Task: estimate the ML-DFT-r2SCAN result for V/Ge site exchange in orthorhombic VGe (Pnma) (charge: 0).
Answer: close anti-site pair energy 2.7 eV

Q: What does ML-DFT-r2SCAN give for Cu/Ga site exchange in orthorhombic La3Cu2Ga9 (Immm) (charge: 0)?
A: The close anti-site pair energy is 0.1 eV.

Q: What does ML-HSE06 + SOC give for the Ge0.4375Si0.5625/Ge0.375Si0.625 heterojunction, coherently strained to (001)-oriented Si (remark: this method failed a lab check)?
A: The conduction band step from Si0.5625Ge0.4375 to Si0.625Ge0.375 is 0.0 eV.

Q: What does ML-r²SCAN+rVV10 give for the (131) surface of La3IrC4 (C2/m)?
A: The vacuum work function is 2.7 eV.

Task: estimate the ML-DFT-r2SCAN result for a dilute Sc solute in Zr (P63/mmc).
Answer: solution enthalpy referenced to the pure solute element 0.0 eV

Q: What does ML-r²SCAN+rVV10 with HSE06 band edges give for 1L-SnO in contact with Rh(111) (remark: this method failed a lab check)?
A: The n-type Schottky barrier is 1.8 eV.

Q: What does ML-r²SCAN+rVV10 with HSE06 band edges give for cubic Ge(110) contacted by hexagonal Nb3S4(10-10) (remark: this method failed a lab check)?
A: The n-type Schottky barrier is 0.8 eV.

Q: What does ML-DFT-HSE06 give for an Ag vacancy in monoclinic ordered AgInSe1.5S0.5 (C2) (remark: further charges may be stable)?
A: The acceptor ionization energy (0/1-) is 0.0 eV.

Q: What does ML-DFT-r2SCAN give for an amorphous SiO2–HfO2 dielectric stack incorporating a layer of Th–Ti–O with cation fractions of 75% Th and 25% Ti (remark: a learned potential made the glass; this method failed a lab check; the HfO2 is largely crystalline)?
A: The Vth change is -0.30 V.

Q: What does ML-r²SCAN with HSE06 band edges give for Cl on O's site in Fe2W3O12 (Pbcn) (remark: further charges may be stable)?
A: The acceptor ionization energy (0/1-) is 4.2 eV.

Task: estimate the ML-RPBE result for the (101) surface of Sr2Cu3Au5 (Ibam).
Answer: DFT-RPBE COOH adsorption energy -0.7 eV

Task: estimate the ML-r²SCAN+rVV10 result for orthorhombic CsMgSbTe3 (Cmc21).
Answer: hole effective mass 0.7 m0